Read every value below as a machine-learned estimate of what the stated method would give, not as a calculation or measurement. Some random noise has been added.

The pair binding energy (neutral charge states, negative if unbound) for a complex of a single S interstitial and Sb substituting for C at nearest-neighbour separation in SiC (P63mc), according to surrogate HSE06, is 2.7 eV.
Modelling the W(110)/La2SiO5(-101) (X1 oxyorthosilicate structure) interface with P at 3.5 atoms per nm² (remark: not checked against measurements) with surrogate r2SCAN, one finds that the relaxed separation work is about 0.39 J/m².
What does surrogate HSE06 give for the total binding energy (neutral cluster relative to all its separate neutral parts, positive if bound) of a vacant site bordered by one Mg and two Bi in substitutional positions in Ge? 4.9 eV.
Property: work of separation; system: Hf(0001) on polar orthorhombic hafnia-type ZrO2(210) with F at 2/3 monolayer coverage between them (remark: not checked against measurements); surrogate r2SCAN value: about 1.0 J/m2.
Turning to substitutional H on the Se site and an interstitial F atom in adjacent positions in the ZnSe (F-43m) lattice, the surrogate HSE06 binding energy (drop in energy from two distant neutral defects to one neutral pair) amounts to 3.17 eV.
Note on TiSi(110) (FeB structure) coated with Au(001), with 6.3e14 atoms/cm² of Al at the boundary (remark: this method has passed no lab check, and failed one on pairs that react): relaxed film-substrate work of separation with surrogate r2SCAN+rVV10 is 2.1 J/m2.
This section concerns the nearest-neighbour configuration of substitutional Bi on the Si site and one W atom in an interstitial position in SiGe, ordered as zinc blende (the real alloy is random), whose neutral binding energy (referenced to the two isolated neutral defects, positive if pairing is favoured) in surrogate HSE06 is about -0.42 eV.
The predicted neutral-pair binding energy (positive when the pair is more stable than its separate neutral parts) for the Sr_B substitutional defect directly beside Se on the N sublattice in cubic BN, using surrogate HSE06, is 2.7 eV.
The predicted relaxed work of separation for the interface between Sb(0001) and MnP-type NiSi(111) containing 7.0 S atoms per square nanometre (remark: this method has passed no lab check, and failed one on pairs that react), using surrogate r2SCAN+rVV10, is 0.5 J/m2.
For the work of adhesion (energy per area to part the interface into relaxed surfaces, leaving the impurity where the energy is lower) of an overlayer of Be(0001) on YB2(10-11) (aluminium diboride structure) with H at 0.44 monolayer coverage at the buried interface (remark: not checked against measurements), surrogate r2SCAN yields 0.60 J/m2.
Next is a single Pd interstitial at an interface site in the Er3Si5/Ge(001) stack (remark: an idealized interface), where surrogate r2SCAN puts the interface segregation energy at -3.0 eV.
[surrogate r2SCAN+rVV10] The relaxed adhesion energy (work per area to split the interface, minimized over which surface keeps the impurity) for the RuAl(110)/bixbyite-type In2O3(110) interface after the addition of 5.5 atoms/nm² of O (remark: this method failed a lab check: a work of adhesion's change between two substrates) is about 1.5 J/m².
